the bismuth selenide (0001) [R3̄m]/yttrium scandate (100) [Pnma] interface was studied in ML-r²SCAN+rVV10 with HSE06 band edges, where its VBO (Bi₂Se₃ relative to YScO₃) equals 1.24 eV.
Within ML-r²SCAN+rVV10 with HSE06 band edges, the carbon (111) [Fd3̄m]/Ca₄As₂O (001) [I4/mmm] interface is found to have a VBO (C relative to Ca₄As₂O) of -0.37 eV.
Fm-3m AgCl(100) on R-3m KLaO2(10-14), fit 2 was studied in ML-r²SCAN+rVV10 with HSE06 band edges, where its VBO (AgCl relative to KLaO₂) equals 0.38 eV.
Within ML-r²SCAN+rVV10 with HSE06 band edges, the Ba₂ZrS₄ (001) [I4/mmm]/zinc cyanamide (110) [I4̄2d] interface is found to have a VBO (Ba₂ZrS₄ relative to ZnCN₂) of 0.95 eV.
the cadmium diphosphide (100) [Pna2₁]/NaScO₂ (101̄4) [R3̄m] interface was studied in ML-r²SCAN+rVV10 with HSE06 band edges, where its VBO (CdP₂ relative to NaScO₂) equals 2.08 eV.
the carbon (110) [Fd3̄m]/silver thiophosphate (110) [Pmn2₁] interface was studied in ML-r²SCAN+rVV10 with HSE06 band edges, where its VBO (C relative to Ag₃PS₄) equals -0.75 eV.
Within ML-r²SCAN+rVV10 with HSE06 band edges, R-3m Ba3Nb2O8(0001) on R3m MoS2(0001) is found to have a VBO (Ba₃Nb₂O₈ relative to MoS₂) of -0.19 eV.
Within ML-r²SCAN+rVV10 with HSE06 band edges, the barium fluoride (110) [Fm3̄m]/silicon (110) [Fd3̄m] interface is found to have a VBO (BaF₂ relative to Si) of -5.53 eV.
the strontium telluride (100) [Fm3̄m]/NaInS₂ (101̄4) [R3̄m] interface was studied in ML-r²SCAN+rVV10 with HSE06 band edges, where its VBO (SrTe relative to NaInS₂) equals 1.35 eV.
Within ML-r²SCAN+rVV10 with HSE06 band edges, the cadmium selenide (110) [F4̄3m]/calcium iodide (0001) [P3̄m1] interface is found to have a VBO (CdSe relative to CaI₂) of 0.90 eV.
the sodium chloride (100) [Fm3̄m]/Ca₄P₂O (101) [I4/mmm] interface was studied in ML-r²SCAN+rVV10 with HSE06 band edges, where its VBO (NaCl relative to Ca₄P₂O) equals -4.23 eV.
the cadmium sulfide (101̄0) [P6₃mc]/carbon (111) [Fd3̄m] interface, fit 2 was studied in ML-r²SCAN+rVV10 with HSE06 band edges, where its VBO (CdS relative to C) equals 0.18 eV.
Within ML-r²SCAN+rVV10 with HSE06 band edges, the molybdenum disulfide (0001) [P6₃/mmc]/copper aluminum oxide (103) [I4̄2d] interface is found to have a VBO (MoS₂ relative to CuAlO₂) of 0.18 eV.
Within ML-r²SCAN+rVV10 with HSE06 band edges, the hafnium oxide (010) [Pbca]/SrN₆ (001) [Fddd] interface is found to have a VBO (HfO₂ relative to SrN₆) of -0.97 eV.
Within ML-r²SCAN+rVV10 with HSE06 band edges, the sodium magnesium fluoride (101) [Pnma]/Ba₂PdF₆ (100) [Cmce] interface is found to have a VBO (NaMgF₃ relative to Ba₂PdF₆) of -2.36 eV.
Within ML-r²SCAN+rVV10 with HSE06 band edges, R-3m RbDyO2(10-14) on F-43m BeS(110) (remark: 4f levels left out) is found to have a VBO (RbDyO₂ relative to BeS) of -0.01 eV.